Output of a DFT surrogate for known or invented materials (not calculations).

At the ML-r²SCAN level, KGa5Te2Rh5 (space group Pm, #6) shows an energy of formation including the spin-orbit interaction of -0.52 eV per atom.

At the ML-r2SCAN+rVV10 level, Sr2BiInSe5 (space group Cmc2_1, #36) shows a F_vib(50 K) of 20.2 meV atom⁻¹.

According to ML-r2SCAN+U+rVV10, CrOF3 (space group Cm) has a saturation magnetization of 0.027 T.

According to ML-r2SCAN+rVV10 shifted to the HSE06 gap, Li3LaTe3 (space group R-3, #148) has a real refractive index (589 nm) of 2.67.